Estimates, from a fitted model

Columns: ML-estimated band gap [electron volts]; ML-estimated thermal conductivity k [W/(m K)]; ML-estimated maximum zone-centre phonon frequency [cm-1]
KLaSTe, 3.0, 1.9, 215
Ba₂.₉₅Sr₀.₀₅GaSe₄I, 2.8, 0.64, 257
VPtBiO₆, 1.7, 2.8, 822
Ge₄O₃Se (R3m), 1.8, 1.8, 594
CdRb₄F₆, 7.2, 1.1, 321
GaP₀.₂₁Sb₀.₇₉, 0.9, 7.4, 342
TaKSi₂O₇, 5.4, 2.3, 1156
Hf₀.₃Zr₀.₇O₂, 5.1, 4.9, 772
CoGeS, 0.40, 9, 414
Ta0.95Sb0.05PO5, 4.5, 5.0, 1257
Mn₃Te₂MoO₁₀, 3.0, 1.3, 853
Na1.99S0.06Se0.94, 2.1, 3.9, 192
Al₅KS₈ (Fd3̄m), 3.4, 2.3, 516
Pr₃K₃P₄S₁₆, 3.1, 1.0, 566
CdIn₂BaS₅, 2.5, 1.0, 364
SeCS, 3.7, 3.9, 1513
Zn₃Sc₄Mg₂Rb₂Se₁₂, 1.9, 1.2, 324
Ga₃Mn₃K₄F₁₉, 5.9, 2.1, 588
Al₆Te₁₀Pb, 1.7, 0.9, 388
Rb2BaCu2F8 (R-3m), 3.3, 1.2, 536
HAuCl₃, 2.2, 1.0, 1609
Zn0.78Cd2.22P2, 0.9, 2.0, 309
CH₆NGeI₃, 1.6, 1.1, 2780
MgCe2NiS5, 1.0, 1.4, 376
Ag2Te4CdSi (Pmn21), 1.4, 0.56, 353
V₂Er₆Rb₆S₁₇, 1.5, 0.9, 416
GaAs₀.₉₇Sb₀.₀₃, 1.3, 21, 270
Ag₅Ga₇Ca₉O₂₁F₂, 3.5, 2.1, 747
RbGa₀.₂₅Al₀.₇₅O₂, 5.7, 2.2, 854
MgNa₁.₄Ag₀.₆O₂, 3.2, 3.1, 577
Al₀.₃In₀.₇TlSe₂ (I4/mcm), 1.5, 0.43, 346
TePtO₃, 2.2, 5.5, 685